Estimates for ideal, clean interfaces

Fm-3m Pt(110) on I4/mcm Ta2B(001)
functional: ML-predicted r2SCAN+rVV10
work of interfacial separation: 6 J m⁻²

cubic Rb<sub>2</sub>Se(110) on top of cubic ScPdSb(110)
functional: ML-predicted r2SCAN+rVV10
work of interfacial separation: 0.9 J m⁻²